# Machine-learning estimates for real and hypothetical materials (not simulated directly)

Calculations on AlN(112̄0) with a CuAu(101) overlayer with ML-r2SCAN+rVV10 (remark: this method failed a lab check) yield a work of separation of 1.62 J/m².

With ML-r2SCAN+rVV10, we obtain for NaGaGeS4 in P21/c an estimated band gap of 2.94 eV.

With ML-rev-vdW-DF2, we obtain for AuP in P6₃/mmc a formation energy of 0.07 eV/atom.

With ML-GW (G0W0 from r2SCAN), we obtain for Sr2InNbO6 in P21/c an estimated band gap of 5.84 eV.